Approximate values: calculated results with some random noise added.

Our approximate HSE06 estimate of the binding energy of the complex (n-type limit, E_F = E_c, positive if bound) for the Zr–C complex (Zr_Si–C_O) in alpha-quartz O2Si (P3_221) (remark: C_O–Zr_Si(-2) has rearranged away from the named sites) is 1.05 eV.
Modelling the Y–C complex (Y_Zr–C_O) in monoclinic O2Zr (remark: the host may rearrange around C_O(+4)) with approximate HSE06, one finds that the binding energy of the complex ((C_O–Y_Zr)³⁺ from C_O⁴⁺ + Y_Zr⁻, positive if bound) is about 1.7 eV.
For the Hf–F complex (Hf_Al–F_O) in alpha-Al2O3, the binding energy of the complex ((F_O–Hf_Al)⁺ from F_O⁺ + Hf_Al⁰, positive if bound) expected from approximate PBE0 is 0.5 eV.
Note that the approximate r2SCAN binding energy of the complex ((S_O–W_Hf)³⁻ from S_O⁰ + W_Hf³⁻, positive if bound) for the W–S complex (W_Hf–S_O) in monoclinic HfO2 (P2_1/c) (remark: some electrons of S_O–W_Hf(-3) may be the host's own; some electrons of W_Hf(-3) may be the host's own; a level of S_O–W_Hf may be missing) is about 1.4 eV.
When Mg on Sc's site next to a vacancy of O in cubic Sc2O3 (Ia-3) is treated with approximate HSE06, the binding energy of the complex ((Mg_Sc–V_O)⁻ from Mg_Sc⁻ + V_O⁰, positive if bound) is -0.23 eV.
The binding energy of the complex ((C_O–H_i)³⁺ from C_O²⁺ + H_i⁺, positive if bound) for the H–C complex (H_i–C_O) in beta-Ga2O3 (C2/m) (remark: the host may rearrange around C_O(+2)), according to approximate r2SCAN, is 0.08 eV.
Method: approximate HSE06; property: binding energy of the complex ((Ge_Si–Hf_Si)⁰ from Ge_Si⁰ + Hf_Si⁰, positive if bound); structure: the Hf–Ge complex (Hf_Si–Ge_Si) in beta-N4Si3 (P6_3/m); value: -0.2 eV.
For the N–N complex (N_i–N_C) in 4H-CSi (remark: N_i can rearrange into a lower defect), the approximate r2SCAN binding energy of the complex ((N_C–N_i)⁺ from N_C⁺ + N_i⁰, positive if bound) is about 0.2 eV.
The approximate PBE0 prediction for the binding energy of the complex ((C_O–V_O)⁺ from C_O⁰ + V_O⁺, positive if bound) of C on O's site next to a vacancy of O in α-Al2O3 (R-3c) is about 1.40 eV.
The predicted binding energy of the complex ((Si_Al–V_N)⁴⁺ from Si_Al⁺ + V_N³⁺, positive if bound) for the vacancy–Si complex (V_N–Si_Al) in wurtzite AlN (remark: Si_Al–v_N(+4) may not be converged), using approximate PBE0, is -1.6 eV.
The approximate r2SCAN value of the binding energy of the complex ((In_Hf–Lu_Hf)²⁻ from In_Hf⁻ + Lu_Hf⁻, positive if bound) for the Lu–In complex (Lu_Hf–In_Hf) in monoclinic HfO2 is about -0.31 eV.
Approximate HSE06 predicts the binding energy of the complex (E_F = E_v + E_g/2, positive if bound) for the vacancy–Ca complex (V_Ga–Ca_Ga) in wurtzite GaN (P6_3mc) (remark: the host may rearrange around Ca_Ga–v_Ga(0); Ca_Ga–v_Ga can rearrange into a lower defect) to be about 0.27 eV.
The approximate r2SCAN prediction for the binding energy of the complex ((F_O–Mg_Hf)³⁻ from F_O⁻ + Mg_Hf²⁻, positive if bound) of the Mg–F complex (Mg_Hf–F_O) in HfO2 (Pca2_1) is about 0.3 eV.
